Surrogate-model predictions for real and hypothetical materials

Formula, Theory, Remark, Electron barrier from Al0.375Ga0.625N into In0.3125Al0.4375Ga0.25N [eV]
"Ga0.625Al0.375N/In0.3125Al0.4375Ga0.25N heterojunction, strained to Al0.1875Ga0.8125N (0001)", ML-HSE06+SOC, this method failed a lab check, -0.86